Formula; Theory; Remark; φ_Bn [eV]
interface between CaSi and O-terminated diamond(111); ML-r²SCAN with HSE06 band edges; this method failed a lab check; 3.08
ScP on AlGaAs2(110); ML-r²SCAN with HSE06 band edges; this method failed a lab check; 1.01
interface between ErSi and ZnO(0001); ML-r²SCAN with HSE06 band edges; "this method failed a lab check; 4f levels left out"; -0.59
interface between TaC and InAs(110); ML-r²SCAN with HSE06 band edges; this method failed a lab check; -0.62
interface between Ag₃Sb and ZnSe(110); ML-r²SCAN with HSE06 band edges; this method failed a lab check; 1.17
interface between ZrZn₂ and AlN(0001); ML-r²SCAN with HSE06 band edges; this method failed a lab check; 2.36
MgIn on ZnO(0001); ML-r²SCAN with HSE06 band edges; this method failed a lab check; -0.26
interface between ZrPt₃ and CdTe(110); ML-r²SCAN with HSE06 band edges; this method failed a lab check; 0.14